# Estimates from a network trained on simulations for possibly hypothetical materials (not simulated directly)

We ran ML-r²SCAN+rVV10 on the monolayer zirconium triselenide/iridium (100) interface and found that its unrelaxed work of separation W_sep is 2.51 J/m^2.
We ran ML-r²SCAN+rVV10 on the monolayer gallium selenide/zirconium nitride (100) interface and found that its unrelaxed work of separation W_sep is 1.21 J/m^2.
We ran ML-r²SCAN+rVV10 on the monolayer MoSSe (S side down)/antimony (0001) interface and found that its unrelaxed work of separation W_sep is 0.26 J/m^2.
We ran ML-r²SCAN+rVV10 on the monolayer molybdenum ditelluride/Ti₃C₂Cl₂ interface and found that its unrelaxed work of separation W_sep is 0.26 J/m^2.
When the monolayer WSi₂N₄/nickel ditelluride interface is calculated with ML-r²SCAN+rVV10, the unrelaxed work of separation W_sep is 0.28 J/m^2.
We ran ML-r²SCAN+rVV10 on monolayer α-In2Se3 (octahedral In down) on PtTe and found that its unrelaxed work of separation W_sep is 0.36 J/m^2.
When the monolayer palladium diselenide/tin (101) interface is calculated with ML-r²SCAN+rVV10, the unrelaxed work of separation W_sep is 0.57 J/m^2.
We ran ML-r²SCAN+rVV10 on monolayer SnSe2 on NiSi2(111) and found that its unrelaxed work of separation W_sep is 0.91 J/m^2.
When monolayer ZrSe3 on Tl(0001) is calculated with ML-r²SCAN+rVV10, the unrelaxed work of separation W_sep is 0.90 J/m^2.
When monolayer Sb2Te3 on Cu3Au(111) is calculated with ML-r²SCAN+rVV10, the unrelaxed work of separation W_sep is 1.01 J/m^2.
We ran ML-r²SCAN+rVV10 on the monolayer gallium(II) sulfide/yttrium (0001) interface and found that its unrelaxed work of separation W_sep is 5.50 J/m^2.
We ran ML-r²SCAN+rVV10 on the monolayer zirconium disulfide/titanium nitride (100) interface and found that its unrelaxed work of separation W_sep is 1.13 J/m^2.
We ran ML-r²SCAN+rVV10 on the monolayer palladium disulfide/cobalt disilicide (110) interface and found that its unrelaxed work of separation W_sep is 1.70 J/m^2.
We ran ML-r²SCAN+rVV10 on the monolayer MoSSe (S side down)/vanadium (110) interface and found that its unrelaxed work of separation W_sep is 2.48 J/m^2.
When the monolayer bismuth selenide/tungsten (100) interface is calculated with ML-r²SCAN+rVV10, the unrelaxed work of separation W_sep is 5.32 J/m^2.
When the monolayer α-In₂Se₃ (octahedral indium down)/niobium carbide (100) interface is calculated with ML-r²SCAN+rVV10, the unrelaxed work of separation W_sep is 0.87 J/m^2.
We ran ML-r²SCAN+rVV10 on the monolayer palladium disulfide/vanadium disulfide interface and found that its unrelaxed work of separation W_sep is 0.31 J/m^2.
When the monolayer tin disulfide/tungsten (100) interface is calculated with ML-r²SCAN+rVV10, the unrelaxed work of separation W_sep is 7.99 J/m^2.
We ran ML-r²SCAN+rVV10 on the monolayer phosphorene/iridium (111) interface and found that its unrelaxed work of separation W_sep is 3.42 J/m^2.
When the monolayer indium monoselenide/zirconium nitride (100) interface is calculated with ML-r²SCAN+rVV10, the unrelaxed work of separation W_sep is 1.70 J/m^2.
When monolayer PbI2 on Ag(100) is calculated with ML-r²SCAN+rVV10, the unrelaxed work of separation W_sep is 0.40 J/m^2.
When the monolayer molybdenum ditelluride/Td-WTe₂ interface is calculated with ML-r²SCAN+rVV10, the unrelaxed work of separation W_sep is 0.29 J/m^2.
When the monolayer tin diselenide/iridium (110) interface is calculated with ML-r²SCAN+rVV10, the unrelaxed work of separation W_sep is 4.90 J/m^2.
When the monolayer tin diselenide/tantalum (110) interface is calculated with ML-r²SCAN+rVV10, the unrelaxed work of separation W_sep is 6.90 J/m^2.